# ML estimates for real and hypothetical materials

Y12CoIrSe6S4 (space group P212121), (010) surface
functional: ML-RPBE
adsorption energy of HCOO by RPBE: -3.1 eV

Ti2SnO6 (space group P42/mnm), (110) surface
functional: ML-RPBE
adsorption energy of O by RPBE: 3.1 eV

Br2SSe2 (space group C2/m), (100) surface
functional: ML-RPBE
adsorption energy of C by RPBE: 4.5 eV

MnCoGa (space group I4mm), (110) surface
functional: an ML model of the study of adsorption in HSE06 (starting from r2SCAN's structures)
adsorption energy of H by HSE06: -0.4 eV

Li3YPd8Zn4 (space group Pm-3m), (110) surface
functional: ML-RPBE
adsorption energy of O by RPBE: 0.0 eV

MnCoAs (space group P-62m), (11-21) surface
functional: ML-RPBE
adsorption energy of N by RPBE: -0.3 eV

CaOPt2P2 (space group Pmc21), (100) surface
functional: ML-RPBE
adsorption energy of OH by RPBE: -0.8 eV

Zr2GaIrO8 (space group Pmma), (001) surface
functional: ML-RPBE
adsorption energy of Cl by RPBE: 0.7 eV